Estimates for ideal, clean interfaces

Pm-3m SrHg(100) on P-3m1 Ta2C(01-11) / ML-r²SCAN+rVV10 / ideal work of separation (W_sep): 1.93 J/m^2
Os(0001) on CoSi(110) (FeSi structure) / ML-r²SCAN+rVV10 (remark: this method has passed no lab check, and failed one on pairs that react) / separation work: 4.26 J/m^2